Estimates for ideal, clean interfaces

- Al(111) [Fm$\bar{3}$m]/LiGa(111) [Fd$\bar{3}$m] junction: ML-predicted r²SCAN+rVV10 work of separation 1 J/m²